Values estimated by a neural network for possibly hypothetical materials (not calculations).

Compound	Method	Remark	Work of separation [J/m²]
rhombohedral PdCoO2 (01-12) grown on TiSi2 (010) (Cmcm)	ML-r²SCAN+rVV10	this method failed a lab check	2.97
I41/amd Mg2NF(001) on I4/mcm Ta2Si(101)	ML-r²SCAN+rVV10	this method failed a lab check	1.96
Fm-3m MgSe(100) on Pm-3m HoMg(110)	ML-r²SCAN+rVV10	this method failed a lab check	1.32
monoclinic MgWO4 (010) grown on hexagonal GaS (0001)	ML-r²SCAN+rVV10	this method failed a lab check	0.29
orthorhombic FeP2 (101) grown on hexagonal Ru7B3 (10-10)	ML-r²SCAN+rVV10	this method failed a lab check	4.33
P4/mmm TaRu(111) on P-4m2 Si3Ge(112) [diamond structure (110)]	ML-r²SCAN+rVV10	this method failed a lab check	3.99
hexagonal HfB2 (10-11) grown on cubic ZrO2 (110)	ML-r²SCAN+rVV10	this method failed a lab check	1.96
trigonal CaMg2Bi2 (0001) grown on trigonal BaMg2Bi2 (0001)	ML-r²SCAN+rVV10	this method failed a lab check	1.06
cubic YN (100) grown on cubic MgS (100)	ML-r²SCAN+rVV10	this method failed a lab check	0.70
cubic RbF (100) grown on orthorhombic ScAlO3 (100)	ML-r²SCAN+rVV10	this method failed a lab check	0.76
orthorhombic BaTiO3 (010) grown on cubic LuMg (100)	ML-r²SCAN+rVV10	this method failed a lab check	2.66
tetragonal ZnF2 (101) grown on cubic BaMoO3 (100)	ML-r²SCAN+rVV10	this method failed a lab check	1.63
cubic YP (100) grown on rhombohedral Al4C3 (0001)	ML-r²SCAN+rVV10	this method failed a lab check	0.81
rock-salt KF (100) grown on monoclinic Y2SiO5 (10-1)	ML-r²SCAN+rVV10	this method failed a lab check	0.64
cubic FeCo (110) grown on orthorhombic SrCaSn (101), lattice match 3	ML-r²SCAN+rVV10	this method failed a lab check	1.97
orthorhombic Nb3B4 (001) grown on tetragonal TiAl3 (001)	ML-r²SCAN+rVV10	this method failed a lab check	4.12
R-3m PtCoO2(0001) on Pm-3m SrZrO3(110)	ML-r²SCAN+rVV10	this method failed a lab check	2.75
P21/c Ba2TiO4(001) on Fd-3m Si(110), fit 2	ML-r²SCAN+rVV10	this method failed a lab check	1.13
trigonal Ti2O (01-11) grown on tetragonal ZnP2 (001)	ML-r²SCAN+rVV10	this method failed a lab check	1.86
α-BiNbO4 (010) grown on tetragonal AlInP2 (112) [zincblende (110)]	ML-r²SCAN+rVV10	this method failed a lab check	0.78
orthorhombic Ta3N5 (110) grown on cubic GaAs (110)	ML-r²SCAN+rVV10	this method failed a lab check	0.92
cubic TaC (100) grown on monoclinic Co2Al9 (001)	ML-r²SCAN+rVV10	this method failed a lab check	2.30
monoclinic LuNbO4 (010) grown on tetragonal SrMoO4 (101)	ML-r²SCAN+rVV10	this method failed a lab check	0.78
cubic Laves phase PrPt2 (110) grown on β-Mg2Si (110)	ML-r²SCAN+rVV10	this method failed a lab check	2.47
trigonal MgI2 (0001) grown on cubic Ge (100), lattice match 3	ML-r²SCAN+rVV10	this method failed a lab check	0.25
fcc Cu (111) grown on cubic BeSe (110)	ML-r²SCAN+rVV10	this method failed a lab check	0.92
I4/mmm Ca4Sb2O(001) on Pm-3m LaAlO3(110)	ML-r²SCAN+rVV10	this method failed a lab check	0.82
Fm-3m Na2Se(110) on Fm-3m KI(110), fit 3	ML-r²SCAN+rVV10	this method failed a lab check	0.40
hexagonal WSe2 (0001) grown on orthorhombic PdSi (011)	ML-r²SCAN+rVV10	this method failed a lab check	0.53
fcc Pt (100) grown on cubic CdS (110)	ML-r²SCAN+rVV10	this method failed a lab check	2.07
bcc Cr (110) grown on rhombohedral Ba3As2O8 (0001)	ML-r²SCAN+rVV10	this method failed a lab check	0.60
Fm-3m MgO(100) on P3121 Se(10-10)	ML-r²SCAN+rVV10	this method failed a lab check	0.36